Approximate values from a learned model for possibly hypothetical materials

Q: What does an ML model of a learned potential give for amorphous Si<sub>16.7</sub>Al<sub>12.6</sub>La<sub>11.4</sub>O<sub>39.1</sub>N<sub>20.2</sub>?
A: The volumetric mass density is 4.09 g/cm^3.

Q: What does an ML model of a learned potential give for amorphous Ta-Si-Ti-Al-O (cation ratio Ta:Si:Ti:Al = 40:38:13:9)?
A: The volumetric mass density is 4.32 g/cm^3.

Q: What does an ML model of a learned potential give for amorphous As35Sr32La28Ti5 oxide?
A: The volumetric mass density is 4.76 g/cm^3.

Task: estimate the ML model of a learned potential result for amorphous Si-La-Ta-O (cation ratio Si:La:Ta = 71:15:14).
Answer: volumetric mass density 3.52 g/cm^3